Predictions of a model fitted to DFT for real and hypothetical materials (not simulated directly).

## orthorhombic LaGa8SiNi7 [Immm]
ML-r2SCAN results
interband ε_2 at 2 eV: 18.0

## monoclinic H2ThMo3O12 [C2/c]
ML-r²SCAN shifted to the HSE06 gap results
n(0): 2.00

## orthorhombic Cu2SnSiS4 [Pmn21], S vacancy (VS), in the growth limit that most favours this defect
ML-r²SCAN with HSE06 band edges results
remark: further charges may be stable
formation energy at the VBM for charge state +2: 1.08 eV

## rhombohedral BiZrSe2 [R-3m]
ML-r2SCAN results
interband ε_2 at 0.5 eV: 28.6

## cubic Mg2WIr [Fm-3m]
ML-r2SCAN results
interband ε_2 at 2 eV: 24.9

## trigonal SrMnSiO6 [P312]
ML-r2SCAN results
valence-band separation E_v1 − E_v2 within the VBM spin channel: 0.053 eV

## orthorhombic YAl (010) surface [Pbcm]
ML-r2SCAN results
direction-averaged surface stress (tensile positive): 0.89 N/m

## Rb2Ge2Se3Te [C2], at 300 K
ML-r2SCAN results
heat-capacity-weighted anharmonic phonon linewidth as a percentage of frequency: 5.24

## Mg8MnAg2Ir4Au6 [Cm]
ML-r2SCAN results
L* value: 82.2

## monoclinic La4N2Se2O [C2/m]
ML-r²SCAN+rVV10 and r²SCAN results
m_pol (holes): 1.83 m₀

## orthorhombic CaGdCuSe2S [Cmcm]
ML-HSE06 results
reflectance R (hν < E_g): 0.194

## junction between In0.5625Al0.1875Ga0.25As0.8125P0.1875 and Al0.3125Ga0.6875As0.625P0.375, coherently strained to (110)-oriented In0.1875Al0.8125P
ML-HSE06+SOC results
predicted energy gap of In0.5625Al0.1875Ga0.25As0.8125P0.1875: 0.94 eV

## monoclinic Mg2Hg2AsP3 [C2]
ML-r2SCAN results
magnitude of the piezoelectric charge constant under hydrostatic pressure: 1.75 pC/N

## SeO3 [Pnma]
ML-r²SCAN+U results
predicted smallest direct gap: 2.68 eV

## monoclinic CoSbAsO6 [C2]
ML-r²SCAN+U results
vibrational free energy at 200 K: 68.7 meV per atom

## RbBe2AsH2 [Cmcm]
ML-r2SCAN results
c-axis electron effective mass: 0.39 m₀

## rhombohedral Ir4CoPd2 [R-3m]
ML-r2SCAN results
minimum principal-axis bare plasma energy ħω_p,min: 3.95 eV

## orthorhombic Y6Sc2Cd3Ga3As3S15 [Pca21]
ML-r²SCAN and r²SCAN+rVV10 results
Δn: 0.117

## tetragonal Ni6As [P4/mmm]
ML-r2SCAN results
cohesive energy per atom: 4.43 eV/atom

## rhombohedral YCa2LaTl4 [R-3m]
ML-r2SCAN results
interband ε_2 at 5 eV: 5.62

## ScTi2Co [Cmcm]
ML-r2SCAN results
VLT (10 nm film): 20.3 %

## tetragonal CaYIn4Ge4 [P4/mmm]
ML-r2SCAN results
interband ε_2 at 1 eV: 51.0

## SrGa2As2O7 [R32]
ML-r²SCAN shifted to the HSE06 gap results
Δn (long-wavelength limit): 0.076

## hexagonal Fe3Sn4Sb3Au [P63/mmc]
ML-r2SCAN results
mass per unit volume: 8.52 g cm⁻³

## orthorhombic Cs2Ir3Ru5Au14 [Pmmm]
ML-r2SCAN results
C33: 133 GPa

## tetragonal CaSrPd4Au4 [P4/mmm]
ML-r2SCAN results
interband ε_2 at 2 eV: 16.4

## trigonal Pu5Co3 [P-3]
ML-r2SCAN results
magnetic moment: 1.073 μB per atom

## orthorhombic LaCaNiPt [Amm2]
ML-r2SCAN results
longitudinal wave speed c_L: 3.54 km s⁻¹

## Zr6AsS4 [P-62m]
ML-r2SCAN results
predicted band gap including spin-orbit coupling: 0.00 eV

## tetragonal Co2HgTe2Se2 [I4mm]
ML-r2SCAN results
Debye characteristic temperature: 215 K

## TlGaMo2O8 [P-3m1]
ML-r²SCAN+SOC results
bandgap (r2SCAN, SOC included): 4.29 eV

## trigonal Hf3Bi2Te [P3]
ML-r2SCAN results
resistivity–mean free path product along the worst axis: 54 ×10⁻¹⁶ Ω m²